Surrogate-model predictions

We ran ML-estimated r²SCAN+rVV10 on P63/mmc AuSn(0001) on I41/amd CaCrO4(100) (remark: this method failed a lab check: work of separation) and found that its interfacial work of separation is 0.48 J/m².
When cubic ScPd3(111) on hexagonal LiO(0001) is calculated with ML-estimated r²SCAN+rVV10 (remark: this method failed a lab check: work of separation), the interfacial work of separation is 2.23 J/m².
When C49 ZrSi2(010) on orthorhombic Sr2Ge(001) is calculated with ML-estimated r²SCAN+rVV10 (remark: this method failed a lab check: work of separation), the interfacial work of separation is 1.83 J/m².
When Cmcm Pd3S(111) on Im-3m Li(110) is calculated with ML-estimated r²SCAN+rVV10, the interfacial work of separation is 2.7 J/m².